# A fitted model's guesses for possibly hypothetical materials (not first-principles results)

ZnCdSe (37.5% Zn)–MgSeTe (6.25% Te) heterointerface grown on In₀.₆₂₅Al₀.₃₇₅As(001) by ML-HSE06 + SOC (remark: this method failed a lab check) => electron barrier from the first layer into the second 1.03 eV
MgAl₂O₄ (magnesium aluminum oxide) (Fd3̄m, cubic), Cl substituting for O by ML-DFT-HSE06 (remark: further charges may be stable) => transition level above valence band (0/-1) 7.03 eV
NdCrAlO6 (P-31c) by ML-r2SCAN+U and HSE06 => static dielectric constant 30.7
Gd2SBr2 (R-3m) by ML-r2SCAN+rVV10 => formation energy -2.13 eV/atom